Within ML-r2SCAN, Fe in the Co matrix (T = 600 K) is found to have a GB segregation free energy of -0.15 eV.
Within ML-r2SCAN, N in Ta at 500 K is found to have a GB segregation free energy of -1.33 eV.
W in the Pd matrix (T = 800 K) was studied in ML-r2SCAN, where its GB segregation free energy equals -0.15 eV.
Within ML-r2SCAN, Ru in the Al matrix (T = 450 K) is found to have a GB segregation free energy of -0.48 eV.
Within ML-r2SCAN, Au in the Cu matrix (T = 800 K) is found to have a GB segregation free energy of -0.32 eV.
Within ML-r2SCAN, Sc in the Pt matrix (T = 600 K) is found to have a GB segregation free energy of -0.15 eV.
Te in the Cu matrix (T = 650 K) was studied in ML-r2SCAN, where its GB segregation free energy equals -0.94 eV.
Mo in Al at 450 K was studied in ML-r2SCAN, where its GB segregation free energy equals -0.36 eV.
Within ML-r2SCAN, Hf in Cu at 850 K is found to have a GB segregation free energy of -0.82 eV.
S in the Pt matrix (T = 550 K) was studied in ML-r2SCAN, where its GB segregation free energy equals -1.23 eV.
Within ML-r2SCAN, S in the Ni matrix (T = 800 K) is found to have a GB segregation free energy of -1.20 eV.
I in the Ru matrix (T = 850 K) was studied in ML-r2SCAN, where its GB segregation free energy equals -1.41 eV.